Approximate values from a learned model for materials that may not exist.

NaSbO₃/PbSnO₃ heterojunction, pseudomorphic on CaZr₀.₅Ge₀.₅O₃(001) / an ML model of a dielectric-dependent hybrid + SOC (remark: this method failed a lab check) / conduction band offset (PbSnO₃ relative to NaSbO₃): 1.11 eV
β-Al₀.₂₅Ga₁.₇₅O₃/β-Al₀.₇₅In₀.₅Ga₀.₇₅O₃ heterojunction, pseudomorphic on β-Al₀.₂₅Ga₁.₇₅O₃(−201) / an ML model of a dielectric-dependent hybrid + SOC (remark: this method failed a lab check) / conduction band offset (β-Al₀.₇₅In₀.₅Ga₀.₇₅O₃ relative to β-Al₀.₂₅Ga₁.₇₅O₃): -0.01 eV
Sr₀.₅Ca₀.₅TiO₃/CaZr₀.₅Ti₀.₅O₃ heterojunction, pseudomorphic on SrTiO₃(001) / an ML model of a dielectric-dependent hybrid + SOC (remark: this method failed a lab check) / conduction band offset (CaZr₀.₅Ti₀.₅O₃ relative to Sr₀.₅Ca₀.₅TiO₃): 0.75 eV
β-Al₀.₇₅In₀.₂₅GaO₃/β-AlGaO₃ heterojunction, pseudomorphic on β-Al₁.₂₅Ga₀.₇₅O₃(010) / an ML model of a dielectric-dependent hybrid + SOC (remark: this method failed a lab check) / conduction band offset (β-AlGaO₃ relative to β-Al₀.₇₅In₀.₂₅GaO₃): 0.69 eV
β-Al₀.₇₅Ga₁.₂₅O₃/β-Al₀.₅In₀.₅GaO₃ heterojunction, pseudomorphic on β-In₀.₂₅Ga₁.₇₅O₃(010) / an ML model of a dielectric-dependent hybrid + SOC (remark: this method failed a lab check) / conduction band offset (β-Al₀.₅In₀.₅GaO₃ relative to β-Al₀.₇₅Ga₁.₂₅O₃): -0.76 eV
CaZrO₃/SrHf₀.₇₅Ti₀.₂₅O₃ heterojunction, pseudomorphic on PrScO₃(001) / an ML model of a dielectric-dependent hybrid + SOC (remark: this method failed a lab check) / conduction band offset (SrHf₀.₇₅Ti₀.₂₅O₃ relative to CaZrO₃): -1.07 eV
NaSbO3/LaAl0.5Sc0.5O3 on BaTiO3(001) / an ML model of a dielectric-dependent hybrid + SOC (remark: this method failed a lab check) / conduction band offset (LaAl₀.₅Sc₀.₅O₃ relative to NaSbO₃): 3.88 eV
LaGa₀.₇₅Sc₀.₂₅O₃/Ca₀.₅Pb₀.₅Hf₀.₂₅Ge₀.₇₅O₃ heterojunction, pseudomorphic on NdGaO₃(001) / an ML model of a dielectric-dependent hybrid + SOC (remark: this method failed a lab check) / conduction band offset (Ca₀.₅Pb₀.₅Hf₀.₂₅Ge₀.₇₅O₃ relative to LaGa₀.₇₅Sc₀.₂₅O₃): -1.95 eV
Sr₀.₅Ca₀.₅Zr₀.₇₅Hf₀.₂₅O₃/PbHf₀.₅Ti₀.₅O₃ heterojunction, pseudomorphic on K₀.₅Ag₀.₅TaO₃(001) / an ML model of a dielectric-dependent hybrid + SOC (remark: this method failed a lab check) / conduction band offset (PbHf₀.₅Ti₀.₅O₃ relative to Sr₀.₅Ca₀.₅Zr₀.₇₅Hf₀.₂₅O₃): -1.46 eV
β-AlIn0.25Ga0.75O3/β-AlIn0.5Ga0.5O3 on β-Al1.5In0.5O3(001) / an ML model of a dielectric-dependent hybrid + SOC (remark: this method failed a lab check) / conduction band offset (β-AlIn₀.₅Ga₀.₅O₃ relative to β-AlIn₀.₂₅Ga₀.₇₅O₃): -0.40 eV
SrTiO3/LaInO3 on SrTiO3(001) / an ML model of a dielectric-dependent hybrid + SOC (remark: this method failed a lab check) / conduction band offset (LaInO₃ relative to SrTiO₃): 1.47 eV
PbTi₀.₂₅Ge₀.₇₅O₃/LaAl₀.₅Sc₀.₅O₃ heterojunction, pseudomorphic on Ba₀.₅Pb₀.₅Ti₀.₂₅Ge₀.₇₅O₃(001) / an ML model of a dielectric-dependent hybrid + SOC (remark: this method failed a lab check) / conduction band offset (LaAl₀.₅Sc₀.₅O₃ relative to PbTi₀.₂₅Ge₀.₇₅O₃): 2.74 eV
PbZrO3/LaAl0.25Sc0.75O3 on YScO3(001) / an ML model of a dielectric-dependent hybrid + SOC (remark: this method failed a lab check) / conduction band offset (LaAl₀.₂₅Sc₀.₇₅O₃ relative to PbZrO₃): 2.23 eV
PbTi₀.₂₅Ge₀.₇₅O₃/CaZrO₃ heterojunction, pseudomorphic on LaAlO₃(001) / an ML model of a dielectric-dependent hybrid + SOC (remark: this method failed a lab check) / conduction band offset (CaZrO₃ relative to PbTi₀.₂₅Ge₀.₇₅O₃): 2.14 eV
CaSnO₃/Sr₀.₅Ca₀.₅Sn₀.₂₅Ti₀.₇₅O₃ heterojunction, pseudomorphic on BaSnO₃(001) / an ML model of a dielectric-dependent hybrid + SOC (remark: this method failed a lab check) / conduction band offset (Sr₀.₅Ca₀.₅Sn₀.₂₅Ti₀.₇₅O₃ relative to CaSnO₃): 0.02 eV
β-Al₁.₅Ga₀.₅O₃/β-In₀.₅Ga₁.₅O₃ heterojunction, pseudomorphic on β-Ga₂O₃(001) / an ML model of a dielectric-dependent hybrid + SOC (remark: this method failed a lab check) / conduction band offset (β-In₀.₅Ga₁.₅O₃ relative to β-Al₁.₅Ga₀.₅O₃): -1.59 eV
Ba₀.₅Pb₀.₅HfO₃/BaHf₀.₇₅Ti₀.₂₅O₃ heterojunction, pseudomorphic on Ba₀.₅Sr₀.₅ZrO₃(001) / an ML model of a dielectric-dependent hybrid + SOC (remark: this method failed a lab check) / conduction band offset (BaHf₀.₇₅Ti₀.₂₅O₃ relative to Ba₀.₅Pb₀.₅HfO₃): -0.52 eV
NaTaO3/LaScO3 on Ba0.5Sr0.5Zr0.5Ti0.5O3(001) / an ML model of a dielectric-dependent hybrid + SOC (remark: this method failed a lab check) / conduction band offset (LaScO₃ relative to NaTaO₃): 2.19 eV
LaLuO3/Ba0.5Pb0.5ZrO3 on LaScO3(001) / an ML model of a dielectric-dependent hybrid + SOC (remark: this method failed a lab check) / conduction band offset (Ba₀.₅Pb₀.₅ZrO₃ relative to LaLuO₃): -2.43 eV
β-Al₀.₂₅In₀.₅Ga₁.₂₅O₃/β-Ga₂O₃ heterojunction, pseudomorphic on β-Ga₂O₃(−201) / an ML model of a dielectric-dependent hybrid + SOC (remark: this method failed a lab check) / conduction band offset (β-Ga₂O₃ relative to β-Al₀.₂₅In₀.₅Ga₁.₂₅O₃): 0.04 eV
Ba₀.₅Sr₀.₅ZrO₃/BaSn₀.₂₅Ti₀.₇₅O₃ heterojunction, pseudomorphic on Ba₀.₅Ca₀.₅HfO₃(001) / an ML model of a dielectric-dependent hybrid + SOC (remark: this method failed a lab check) / conduction band offset (BaSn₀.₂₅Ti₀.₇₅O₃ relative to Ba₀.₅Sr₀.₅ZrO₃): -1.63 eV
BaSnO₃/Ca₀.₅Pb₀.₅ZrO₃ heterojunction, pseudomorphic on LaYO₃(001) / an ML model of a dielectric-dependent hybrid + SOC (remark: this method failed a lab check) / conduction band offset (Ca₀.₅Pb₀.₅ZrO₃ relative to BaSnO₃): 2.79 eV
SrGeO₃/NaSbO₃ heterojunction, pseudomorphic on SrTiO₃(001) / an ML model of a dielectric-dependent hybrid + SOC (remark: this method failed a lab check) / conduction band offset (NaSbO₃ relative to SrGeO₃): 0.26 eV
KNbO₃/LaAl₀.₇₅Lu₀.₂₅O₃ heterojunction, pseudomorphic on CaZrO₃(001) / an ML model of a dielectric-dependent hybrid + SOC (remark: this method failed a lab check) / conduction band offset (LaAl₀.₇₅Lu₀.₂₅O₃ relative to KNbO₃): 3.27 eV